tetragonal SrTaSnRh7 (space group P-4m2) by ML-r2SCAN → imaginary dielectric function ε2 (interband only) at 0.75 eV 55
monoclinic NbNi15Sb4 (space group C2/m) by ML-r2SCAN → imaginary dielectric function ε2 (interband only) at 0.75 eV 57